Surrogate-model predictions

V(110) deposited on Sr-terminated SrHfO₃(101) (orthorhombic perovskite type) was studied in estimated r2SCAN+rVV10 (remark: this method failed a lab check: a work of adhesion's change between two substrates), where its W_sep equals 1.7 J/m^2.
Within estimated r2SCAN+rVV10, tetragonal Hf₃Si₂(100)/cubic LaPb₃(100) is found to have a W_sep of 2.3 J/m^2.